Estimates from a network trained on simulations for real and hypothetical materials (not first-principles results):

ML-HSE06 gives NbGa2SbO8 (space group No. 15) a predicted E_gap of 3.98 eV.
ML-GW (G₀W₀@HSE06) gives Al2Sr3N4 (space group No. 15) a predicted E_gap of 3.78 eV.
ML-G0W0 with spin-orbit coupling gives AgYOTe (space group No. 129) a predicted E_gap of 2.13 eV.
ML-HSE06 gives SnHfSr2O6 (space group No. 14) a predicted E_gap of 5.92 eV.
ML-HSE06 gives Sn2Te3 (space group No. 167) a predicted E_gap of 0.00 eV.
ML-HSE06 gives Rb2LaBiSe4 (space group P2/m) a predicted E_gap of 2.40 eV.
ML-HSE06+D3 predicts that Ti6AlSe13Cl (space group R3) has a predicted E_gap of 0.70 eV.
ML-HSE06 predicts that VCu2Tl2Te4 (space group No. 21) has a predicted E_gap of 0.10 eV.
ML-HSE06 gives Mg2Be4Co3Ag3Se12 (space group P1) a predicted E_gap of 1.45 eV.
ML-HSE06 gives Sr4BiP2 (space group I-42d) a predicted E_gap of 0.00 eV.
an ML model of an optimally tuned hybrid with spin-orbit coupling gives La2O3 (space group No. 11) a predicted E_gap of 5.48 eV.
ML-G0W0 with spin-orbit coupling gives AlBe2SbS2 (space group No. 21) a predicted E_gap of 2.24 eV.
ML-HSE06 gives SiCF8 (space group P-43m) a predicted E_gap of 9.90 eV.
ML-DD-r2SCANH with spin-orbit coupling gives Ba9La2S12 (space group C2/m) a predicted E_gap of 3.72 eV.
ML-HSEsol predicts that In6SiON4 (space group No. 4) has a predicted E_gap of 0.43 eV.
ML-HSE06 predicts that Ti3NiZn2O9 (space group No. 147) has a predicted E_gap of 4.26 eV.
ML-HSE06 predicts that ZrNa2Li2Se4 (space group No. 121) has a predicted E_gap of 3.40 eV.
ML-DD-RSH-CAM with spin-orbit coupling gives KPtSnBrCl4 (space group Cm) a predicted E_gap of 3.53 eV.
ML-HSE06 gives Sr4CdO5 (space group R-3m) a predicted E_gap of 3.98 eV.
ML-HSE06 predicts that Bi3Fe2GaB6O18 (space group No. 62) has a predicted E_gap of 3.67 eV.
ML-HSE06 predicts that Ta4AlSb4Se4 (space group I4/mmm) has a predicted E_gap of 0.00 eV.
ML-HSE06 predicts that SnCa3Se2P2 (space group No. 123) has a predicted E_gap of 0.00 eV.
ML-GW (G₀W₀@HSE06) predicts that N2H8Rb3Mn4TaF22 (space group No. 1) has a predicted E_gap of 6.86 eV.
ML-HSE06 gives IrTl2I2Cl4 (space group No. 11) a predicted E_gap of 0.10 eV.